# Neural-network predictions

Pt(111) contact to 1L InSe / ML-r2SCAN+rVV10 / work of separation without relaxation 0.88 J/m^2
W2C(101) on a hexagonal BN(0001) substrate, lattice match 2 / ML-r2SCAN+rVV10 (remark: this method failed a lab check) / ideal work of separation 0.72 J/m^2